Neural-network predictions for materials that may not exist (not first-principles results).

| Crystal | Method | Remark | Mass density [g/cm^3] |
|---|---|---|---|
| ZrO2–WO3 glass (57 mol% ZrO2, 43 mol% WO3) | ML-r²SCAN+rVV10 | a learned potential made the glass | 5.70 |
| glassy Al49Ta16Si35 (at.%) | ML-DFT-r2SCAN | a learned potential made the glass | 5.67 |
| Ta71As17Sb3Se9 glass (at.%) | ML-r²SCAN+rVV10 | a learned potential made the glass | 13.70 |
| SiO2–Sc2O3 glass (95.3 mol% SiO2, 4.7 mol% Sc2O3) | ML-r²SCAN+rVV10 | a learned potential made the glass | 2.31 |